* orthorhombic Hf-Rh-Ta compound HfRh2Ta5 (Immm, No. 71): ML-DFT (r2SCAN) ratio of absorption cross-section to particle volume for a small sphere suspended in water at wavelengths of 700 to 1350 nm 3.6 μm²/μm³
* monoclinic Sc-Nb-In-Ir compound Sc10NbIn2Ir7 (C2/c, No. 15): ML-DFT (r2SCAN) minimum unscreened plasma energy over polarizations 2.1 eV
* BaSr5Zn3Rh2 (R-3m): ML-DFT (r2SCAN) Fermi-level density of states 0.61 per eV per atom
* tetragonal Hf-Al-Zn-Ga compound Hf7Al2Zn21Ga (I4/mmm, No. 139): ML-DFT (r2SCAN) ρλ product along the least favorable axis 34 ×10⁻¹⁶ Ω m²
* triclinic Fe3 O8 S5 Tl1 (P-1, No. 2): ML-DFT (r2SCAN) θ_CW -389 K
* orthorhombic scandium ruthenium iridium phosphide (Sc3RuIr2P3) (Amm2, No. 38): ML-DFT (r2SCAN) CIELAB lightness L* 72
* monoclinic lanthanum tungsten oxide (LaWO4) (P2/c, No. 13), (010) facet: ML-r2SCAN+U energy of filled surface states above the top of the valence band 0.43 eV
* Sc2Au3PtGe4 (P-4m2): ML-DFT (r2SCAN) T_vis of a 10 nm film 19 %
* monoclinic Cu9 Mg14 O45 Si1 Te7 (C2/m, No. 12): ML-r2SCAN shifted to the HSE06 gap predicted energy difference ΔE (absorption onset minus band gap) 0.12 eV
* cubic Y-Sc-Rh-Ir compound YScRhIr (F-43m, No. 216): ML-DFT (r2SCAN) absorptive part ε_2 of the complex permittivity for 633 nm light 10
* VPd5Co5 (P1): ML-DFT (r2SCAN) saturation magnetization 0.67 T
* orthorhombic strontium magnesium sulfide (SrMg3S4) (Pmmm, No. 47): ML-DFT (r2SCAN) highest zone-center longitudinal optical phonon frequency 384 cm⁻¹
* tetragonal Au-Sc-Pt-Al compound Au2ScPt4Al3 (P-4m2, No. 115): ML-DFT (r2SCAN) (remark: probably metallic, and in good metals electrons carry most of the heat) minimum lattice contribution to the thermal conductivity 0.69 W/mK
* hexagonal Y-Fe-Ga-Hf compound Y3FeGa3Hf2 (P-62m, No. 189): ML-DFT (r2SCAN) θ_CW -71 K
* tetragonal calcium indium ruthenium oxide (Ca4InRuO7) (P-42m, No. 111): ML-r2SCAN shifted to the HSE06 gap predicted energy difference ΔE (absorption onset minus band gap) 0.14 eV
* Pb2MgO3 (Cmce): ML-DFT (r2SCAN) E_coh 4.3 eV/atom